Calculated results with some random noise added

At the approximate HSE06 level, the Ba_Hf-Ti_Hf pair in monoclinic HfO2 shows a -2/-3 level, VBM-referenced of 4.53 eV.